Estimated by a model fitted to DFT

When one Mn atom in place of a host Hf atom and the Mn_i defect side by side in monoclinic HfO2 is calculated with ML-predicted HSE06 (remark: shallow levels aren't counted), the energy of the 0/-1 transition above the valence band top is 3.23 eV.
We ran surrogate HSE06 on an interstitial Cr atom in the first coordination shell of a single Zr atom replacing Al in α-Al2O3 in R-3c (remark: shallow levels aren't counted) and found that its transition level above valence band (0/-1) is 7.01 eV.
We ran ML-HSE06 on S on Si's site next to interstitial Be in silicon (remark: shallow levels aren't counted) and found that its position of the +2/+1 level above the VBM is 0.45 eV.
When a nearest-neighbor pair of zinc in place of one silicon atom and cadmium on the silicon site in α-quartz SiO2 is calculated with ML-HSE06 (remark: shallow levels aren't counted), the (0/-1) level measured from the valence band maximum is 2.06 eV.